Estimated by a model fitted to DFT

sapphire (Al2O3), complex formed by substitutional niobium on the aluminum site and a missing aluminum atom (Nb_Al–v_Al) by ML-predicted hybrid DFT (HSE06) (remark: shallow levels aren't counted) → transition level ε(1-/2-) measured from the VBM 5.08 eV
zinc-blende SiGe, complex formed by substitutional indium on the germanium site and an interstitial fluorine atom (In_Ge–F_i), ordered alloy structure by ML-estimated hybrid DFT (HSE06) (remark: shallow levels aren't counted) → transition level ε(0/2-) measured from the VBM 0.77 eV
beta-Si3N4, complex formed by substitutional boron on the silicon site and substitutional antimony on the silicon site (B_Si–Sb_Si) by ML-estimated hybrid DFT (HSE06) (remark: shallow levels aren't counted) → transition level ε(0/2-) measured from the VBM 4.02 eV
ferroelectric orthorhombic HfO2, complex formed by substitutional lutetium on the hafnium site and a missing oxygen atom (Lu_Hf–v_O) by surrogate hybrid DFT (HSE06) (remark: shallow levels aren't counted) → transition level ε(0/1-) measured from the VBM 4.37 eV
Si-I, complex formed by substitutional sulfur and an interstitial iron atom (S_Si–Fe_i) by estimated hybrid DFT (HSE06) (remark: shallow levels aren't counted) → transition level ε(1+/0) measured from the VBM 0.68 eV
rutile TiO2 [P42/mnm], complex formed by substitutional carbon on the oxygen site and a missing titanium atom (C_O–v_Ti) by ML-estimated hybrid DFT (HSE06) (remark: shallow levels aren't counted) → transition level ε(2+/0) measured from the VBM 2.44 eV
wurtzite AlN [P63mc], complex formed by an interstitial cobalt atom and an interstitial sodium atom (Co_i–Na_i) by estimated hybrid DFT (HSE06) (remark: shallow levels aren't counted) → transition level ε(1+/0) measured from the VBM 4.52 eV
HfZrO4 [Pc], complex formed by substitutional aluminum on the zirconium site and substitutional calcium on the zirconium site (Al_Zr–Ca_Zr), ordered alloy structure by surrogate hybrid DFT (HSE06) (remark: shallow levels aren't counted) → transition level ε(1-/3-) measured from the VBM 1.75 eV
rock-salt MgO, complex formed by substitutional zirconium on the magnesium site and an interstitial nitrogen atom (Zr_Mg–N_i) by estimated hybrid DFT (HSE06) (remark: shallow levels aren't counted) → transition level ε(4+/3+) measured from the VBM 0.2 eV
4H-SiC [P63mc], complex formed by substitutional beryllium on the carbon site and substitutional titanium on the carbon site (Be_C–Ti_C) by estimated hybrid DFT (HSE06) (remark: shallow levels aren't counted) → transition level ε(1+/0) measured from the VBM 0.91 eV
cubic ZnS, Ag substitutional on Zn adjacent to a B substitutional on Zn by estimated hybrid DFT (HSE06) (remark: shallow levels aren't counted) → transition level ε(1+/0) measured from the VBM 0.32 eV
2H-WSe2 [P63/mmc], interstitial Cl next to interstitial Na by surrogate hybrid DFT (HSE06) (remark: shallow levels aren't counted) → transition level ε(2+/1+) measured from the VBM 0.7 eV
2H-MoS2 [P63/mmc], Fe on Mo's site next to Re on Mo's site by estimated hybrid DFT (HSE06) (remark: shallow levels aren't counted) → transition level ε(1+/0) measured from the VBM 0.99 eV
CuAu-I ordered InGaAs2 [P-4m2], Te on As's site next to interstitial vanadium (V, which isn't a vacancy), an ordered alloy by estimated hybrid DFT (HSE06) (remark: shallow levels aren't counted) → transition level ε(2+/0) measured from the VBM 0.59 eV
zinc-blende InP [F-43m], Cu on In's site next to a vacancy of In by ML-hybrid DFT (HSE06) (remark: shallow levels aren't counted) → transition level ε(3-/4-) measured from the VBM 1.28 eV
α-quartz SiO2 [P3221], complex formed by substitutional gallium on the oxygen site and an interstitial copper atom (Ga_O–Cu_i) by surrogate hybrid DFT (HSE06) (remark: shallow levels aren't counted) → transition level ε(2+/1+) measured from the VBM 2.06 eV
2H-WS2 [P63/mmc], Si on S's site next to Y on W's site by ML-predicted hybrid DFT (HSE06) (remark: shallow levels aren't counted) → transition level ε(1-/2-) measured from the VBM 1.06 eV
diamond (C), complex formed by substitutional beryllium and an interstitial chlorine atom (Be_C–Cl_i) by ML-hybrid DFT (HSE06) (remark: shallow levels aren't counted) → transition level ε(1+/0) measured from the VBM 1.27 eV
monoclinic ZrO2, complex formed by substitutional selenium on the oxygen site and an interstitial copper atom (Se_O–Cu_i) by ML-predicted hybrid DFT (HSE06) (remark: shallow levels aren't counted) → transition level ε(4+/2+) measured from the VBM 1.28 eV
zircon (ZrSiO4), complex formed by substitutional calcium on the silicon site and substitutional fluorine on the oxygen site (Ca_Si–F_O) by ML-predicted hybrid DFT (HSE06) (remark: shallow levels aren't counted) → transition level ε(1+/1-) measured from the VBM 1.5 eV
hexagonal La2O3, complex formed by substitutional germanium on the lanthanum site and substitutional antimony on the lanthanum site (Ge_La–Sb_La) by ML-hybrid DFT (HSE06) (remark: shallow levels aren't counted) → transition level ε(1+/1-) measured from the VBM 3.38 eV
wurtzite GaN, complex formed by a native gallium interstitial and a native nitrogen interstitial (Ga_i–N_i) by estimated hybrid DFT (HSE06) (remark: shallow levels aren't counted) → transition level ε(2+/0) measured from the VBM 2.44 eV
Ge-I, complex formed by substitutional aluminum and substitutional magnesium (Al_Ge–Mg_Ge) by ML-estimated hybrid DFT (HSE06) (remark: shallow levels aren't counted) → transition level ε(1-/2-) measured from the VBM 0.3 eV
CaF2 [Fm-3m], complex formed by a fluorine-on-calcium antisite and an interstitial beryllium atom (F_Ca–Be_i) by estimated hybrid DFT (HSE06) (remark: shallow levels aren't counted) → transition level ε(3+/2+) measured from the VBM 2.87 eV